Machine-learning estimates, not calculations

{"compound": "P63/mmc AuSn(10-10) on R-3m RbHoSe2(10-11)", "method": "ML-estimated r2SCAN+rVV10", "remark": "this method failed a lab check: work of separation", "work of separation [J/m²]": 0.65}
{"compound": "TbNiSb(110) covered by LaH2(110)", "method": "ML-estimated r2SCAN+rVV10", "remark": "this method failed a lab check: work of separation", "work of separation [J/m²]": 1.62}
{"compound": "MoO3(100) covered by LiO(11-20)", "method": "ML-estimated r2SCAN+rVV10", "work of separation [J/m²]": 0.67}
{"compound": "BP(110) covered by Hf2Si(001)", "method": "ML-estimated r2SCAN+rVV10", "remark": "this method failed a lab check: work of separation", "work of separation [J/m²]": 3.52}
{"compound": "Pm-3m LaMg(110) on Fd-3m Si(111)", "method": "ML-estimated r2SCAN+rVV10", "remark": "this method failed a lab check: work of separation", "work of separation [J/m²]": 2.86}
{"compound": "Fm-3m Au(100) on Fm-3m Pt(110)", "method": "ML-estimated r2SCAN+rVV10", "work of separation [J/m²]": 3.09}
{"compound": "Fe2B(001) covered by Au(100)", "method": "ML-estimated r2SCAN+rVV10", "work of separation [J/m²]": 3.28}
{"compound": "BaS(100) covered by PdCu3(111)", "method": "ML-estimated r2SCAN+rVV10", "remark": "this method failed a lab check: work of separation", "work of separation [J/m²]": 1.06}
{"compound": "TaSi2(10-10) covered by ErMg(110)", "method": "ML-estimated r2SCAN+rVV10", "work of separation [J/m²]": 3.15}
{"compound": "TaON(100) covered by AlTi4N3(0001)", "method": "ML-estimated r2SCAN+rVV10", "remark": "this method failed a lab check: work of separation", "work of separation [J/m²]": 3.79}
{"compound": "P4/mmm PdHg(101) on P-6m2 ZrTe(11-20)", "method": "ML-estimated r2SCAN+rVV10", "work of separation [J/m²]": 1.61}
{"compound": "ZnGeAs2(100) covered by ZnIn2Se4(100)", "method": "ML-estimated r2SCAN+rVV10", "work of separation [J/m²]": 1.35}
{"compound": "InPO4(011) covered by BaO2(001)", "method": "ML-estimated r2SCAN+rVV10", "work of separation [J/m²]": 0.63}
{"compound": "hexagonal Co(0001) covered by Ta3B2(100)", "method": "ML-estimated r2SCAN+rVV10", "work of separation [J/m²]": 4.66}
{"compound": "Re(0001)/SrHfO3(001) interface", "method": "ML-estimated r2SCAN+rVV10", "remark": "this method failed a lab check: a work of adhesion's change between two substrates", "work of separation [J/m²]": 1.62}
{"compound": "P43212 ZnP2(001) on Fm-3m CaO(100)", "method": "ML-estimated r2SCAN+rVV10", "work of separation [J/m²]": 0.68}